Surrogate-model predictions

crystal	space group	system	functional	remark	result
HfZrO4	Pc	C occupying one Zr site immediately neighbouring N occupying one O site, an ordered alloy	estimated HSE06	shallow levels aren't counted	thermodynamic -3/-5 level above the valence band 5.24 eV
cubic In2O3	-	Cr interstitial in the first coordination shell of the Cl_O substitutional defect	estimated HSE06	shallow levels aren't counted	location of ε(+2/+1) above the valence band edge 2.07 eV
HfO2	Pca21	1NN complex of Be occupying one Hf site with N occupying one O site	surrogate HSE06	shallow levels aren't counted	ε(0/-1) above the valence band maximum 2.68 eV
α-Al2O3	-	Lu_Al substitutional defect directly beside substitutional Fe on the Al site	ML-HSE06	shallow levels aren't counted	+2/+1 ionization level above the VBM 0.49 eV
4H-SiC	P63mc	complex of a Sn_C substitution and a C vacancy	ML-HSE06	shallow levels aren't counted	transition level above valence band (-1/-2) 2.84 eV
quartz (SiO2)	P3221	Ge on the Si sublattice with substitutional Y on the Si site as its nearest neighbour	estimated HSE06	shallow levels aren't counted	transition level for +2/+1 relative to the VBM 0.15 eV
β-Ga2O3	-	Cl_O-Li_Ga complex	estimated HSE06	shallow levels aren't counted	ε(+1/0) referenced to the valence band edge 1.15 eV
zinc-blende GaP	F-43m	In_Ga substitution next to Ta replacing a Ga atom	estimated HSE06	shallow levels aren't counted	transition level above valence band (+1/0) 1.29 eV
m-ZrO2	-	In_Zr-Mg_Zr pair	surrogate HSE06	shallow levels aren't counted	thermodynamic charge transition level (0/-1) from the valence band 1.01 eV
rutile SnO2	P42/mnm	Ti_Sn substitutional defect next to a vacancy on the O sublattice	ML-predicted HSE06	shallow levels aren't counted	position of the +2/+1 level above the VBM 2.65 eV
anatase TiO2	-	empty Ti lattice site adjacent to interstitial K	ML-estimated HSE06	shallow levels aren't counted	ε(+1/-3) − E_V 1.74 eV
α-Ge	-	single Ni interstitial directly beside one Cr atom in an interstitial position	surrogate HSE06	shallow levels aren't counted	transition level above valence band (+1/0) 0.63 eV
Si-I	-	complex of boron replacing a silicon atom and a Mg_Si substitution	surrogate HSE06	shallow levels aren't counted	-1/-2 level relative to the VBM 0.89 eV
bulk hexagonal BN	-	interstitial F beside an In_B substitution	ML-predicted HSE06	shallow levels aren't counted	0/-1 level relative to the VBM 1.53 eV
quartz-type GeO2	-	Cl_i interstitial beside silver on the germanium site	surrogate HSE06	shallow levels aren't counted	-1/-2 level relative to the VBM 3.11 eV
cubic diamond (C)	-	interstitial Be next to interstitial Co	ML-estimated HSE06	shallow levels aren't counted	+2/+1 thermodynamic level (from VBM) 1.57 eV